Estimated by a model fitted to DFT

{"formula": "m-ZrO2", "case": "Si on the Zr sublattice immediately neighbouring In at a site normally held by Zr", "xc": "ML-HSE06", "equilibrium binding energy at the host's own trapped hole's level [eV]": 0.48}
{"formula": "ZnTe", "sg": "F-43m", "case": "N_i-Te_i pair", "xc": "surrogate HSE06", "binding energy when E_F lies at mid-gap [eV]": 0.42}
{"formula": "Hf0.5Zr0.5O2 in hafnia's polar orthorhombic form, with Hf and Zr in alternate (001) planes", "case": "C_i interstitial beside Na replacing a Zr atom", "xc": "surrogate HSE06", "binding energy of the +3 complex [eV]": 1.83}
{"formula": "4H-SiC", "sg": "P63mc", "case": "Sn-on-Si substitution in the first coordination shell of the Mg-on-Si substitution", "xc": "surrogate HSE06", "fixed-charge binding energy (q = -1) [eV]": -0.02}
{"formula": "monoclinic HfO2", "case": "P-on-Hf substitution and a single P atom replacing Hf on neighbouring sites", "xc": "ML-HSE06", "energy gain upon P_Hf(-3) + P_Hf(-3) → P_Hf–P_Hf(-6) [eV]": -0.39}
{"formula": "rhombohedral LaAlO3", "sg": "R-3c", "case": "complex of Ta in place of one La atom and a Zr atom occupying an Al site", "xc": "estimated HSE06", "binding energy of the complex formed via Ta_La(-1) + Zr_Al(+1) → Ta_La–Zr_Al(0) [eV]": 0.56}
{"formula": "wurtzite GaN", "case": "Mo_Ga substitution beside cadmium in place of one gallium atom", "xc": "ML-estimated HSE06", "binding energy (positive if they attract) (Cd_Ga(-1) + Mo_Ga(+2) → Cd_Ga–Mo_Ga(+1)) [eV]": 1.07}
{"formula": "crystalline InGaZnO4, with Ga and Zn ordered in rows", "case": "cadmium atom occupying a gallium site beside silver in place of one gallium atom", "xc": "ML-HSE06", "complex binding energy with E_F at the valence band's top [eV]": 0.16}
{"formula": "MgO", "sg": "Fm-3m", "case": "B_Mg-Mg_O complex", "xc": "estimated HSE06", "energy released by the reaction B_Mg(+1) + Mg_O(+4) → B_Mg–Mg_O(+5) [eV]": 1.08}
{"formula": "beta-Ga2O3", "sg": "C2/m", "case": "1NN complex of the H interstitial with one Na atom in place of a host Ga atom", "xc": "ML-estimated HSE06", "binding energy (positive if they attract) (Na_Ga(-1) + H_i(+1) → Na_Ga–H_i(0)) [eV]": 1.12}
{"formula": "In0.5Ga0.5As, with In and Ga in alternate (001) planes (the real alloy is mostly random)", "case": "complex of P in place of one In atom and Y substituting for In", "xc": "ML-predicted HSE06", "binding energy of the complex formed via P_In(0) + Y_In(0) → P_In–Y_In(0) [eV]": 0.24}
{"formula": "2H-MoS2", "sg": "P63/mmc", "case": "W atom occupying a Mo site beside Hf substituting for Mo", "xc": "ML-predicted HSE06", "binding energy (attraction positive) for Hf_Mo(0) + W_Mo(0) → Hf_Mo–W_Mo(0) [eV]": -0.07}
{"formula": "C-type Y2O3", "case": "Cu on Y's site next to Zn on Y's site", "xc": "ML-HSE06", "charge-conserving binding energy for Cu_Y(0) + Zn_Y(-1) → Cu_Y–Zn_Y(-1) [eV]": 0.79}
{"formula": "β-Si3N4", "case": "single H interstitial and S at a site normally held by N side by side", "xc": "surrogate HSE06", "energy lowering upon pairing, S_N(+1) + H_i(+1) → S_N–H_i(+2) [eV]": -0.6}
{"formula": "C", "sg": "Fd-3m", "case": "Li at an interstitial site with the Se_C substitutional defect as its nearest neighbour", "xc": "ML-estimated HSE06", "binding energy evaluated at mid-gap [eV]": 0.84}
{"formula": "α-Al2O3", "case": "N at a site normally held by O adjacent to F at an interstitial site", "xc": "ML-estimated HSE06", "complex binding energy for total charge +4 [eV]": 2}
{"formula": "bulk 2H-WS2", "case": "W vacancy beside La at a W site", "xc": "ML-predicted HSE06", "binding energy, neutral complex from neutral partners [eV]": 2.59}
{"formula": "wurtzite BeO", "case": "Sr in place of one Be atom beside a Cu_Be substitution", "xc": "ML-HSE06", "binding energy (attraction positive) for Cu_Be(-1) + Sr_Be(-2) → Cu_Be–Sr_Be(-3) [eV]": 0.11}
{"formula": "Cu2O", "sg": "Pn-3m", "case": "complex of La in place of one Cu atom and substitutional Si on the O sublattice", "xc": "ML-estimated HSE06", "binding energy of the pair in charge state +1 [eV]": 0.4}
{"formula": "hafnon, HfSiO4", "case": "nearest-neighbor pair of a Sn atom occupying a Si site and substitutional Al on the Si sublattice", "xc": "estimated HSE06", "binding energy when E_F lies at the valence band's top [eV]": 0.1}
{"formula": "c-Si", "case": "Ge_Si-Pt_Si complex", "xc": "ML-predicted HSE06", "binding energy of the pair in charge state 0 [eV]": 0.1}
{"formula": "anatase TiO2", "case": "S-on-O substitution with substitutional Sn on the Ti site as its nearest neighbour", "xc": "surrogate HSE06", "energy gain upon S_O(+4) + Sn_Ti(0) → S_O–Sn_Ti(+4) [eV]": 0}
{"formula": "zinc-blende GaAs", "case": "1NN complex of As on the Ga sublattice with one Ge atom in place of a host Ga atom", "xc": "ML-predicted HSE06", "binding energy (attraction positive) for As_Ga(+1) + Ge_Ga(+1) → As_Ga–Ge_Ga(+2) [eV]": -0.25}
{"formula": "B3 AlAs", "case": "P substituting for As paired with one Cl atom in an interstitial position at nearest-neighbour distance", "xc": "surrogate HSE06", "defect-pair binding energy for P_As(0) + Cl_i(-1) → P_As–Cl_i(-1) [eV]": 0.27}
{"formula": "tetragonal SrTiO3", "sg": "I4/mcm", "case": "1NN complex of P occupying one Ti site with one Hf atom in place of a host Sr atom", "xc": "ML-HSE06", "neutral binding energy [eV]": 0.25}
{"formula": "hexagonal La2O3", "case": "F on O's site next to Zr on La's site", "xc": "estimated HSE06", "neutral binding energy [eV]": 0.58}
{"formula": "zinc-blende BN", "case": "nearest-neighbour pair of C occupying one N site and a single Ge atom replacing B", "xc": "ML-HSE06", "Fermi-level-dependent binding energy at mid-gap [eV]": 1.26}
{"formula": "zinc-blende InP", "case": "substitutional Ga on the P site and the V_P defect on neighbouring sites", "xc": "ML-estimated HSE06", "complex binding energy, Ga_P(+1) + v_P(+1) → Ga_P–v_P(+2) [eV]": 0.53}
{"formula": "bixbyite In2O3", "sg": "Ia-3", "case": "In atom at an interstitial site beside the O vacancy", "xc": "ML-predicted HSE06", "stabilization energy of the pair in v_O(+2) + In_i(+1) → v_O–In_i(+3) [eV]": 0.35}
{"formula": "wurtzite AlN", "sg": "P63mc", "case": "nearest-neighbor pair of a Sc_Al substitution and Cl in place of one N atom", "xc": "ML-HSE06", "binding energy (Fermi level at the valence band's top) [eV]": 0.23}
{"formula": "wurtzite ZnO", "sg": "P63mc", "case": "sodium at a zinc site paired with substitutional sodium on the zinc sublattice", "xc": "ML-estimated HSE06", "binding energy when E_F lies at mid-gap [eV]": -0.56}
{"formula": "fluorite CeO2", "case": "nearest-neighbor pair of a missing O atom and N at an O site", "xc": "surrogate HSE06", "energy lowering upon pairing, N_O(+4) + v_O(+2) → N_O–v_O(+6) [eV]": -0.46}